Values estimated by a neural network for materials that may not exist (not first-principles results).

According to ML-r2SCAN shifted to the HSE06 gap, hexagonal Ba3LuF9 (P6_3/mmc) has a birefringence at long wavelengths of 0.0073.

According to ML-r2SCAN+rVV10 shifted to the HSE06 gap, rhombohedral Ca3La6Y2MgBr32 (R3m) has a birefringence at long wavelengths of 0.0167.

At the ML-r2SCAN+rVV10 shifted to the HSE06 gap level, monoclinic C12H16INO2S (P2_1) shows a birefringence at long wavelengths of 0.134.

At the ML-r2SCAN shifted to the HSE06 gap level, monoclinic RbSrPO4 (P2_1/m) shows a birefringence at long wavelengths of 0.0187.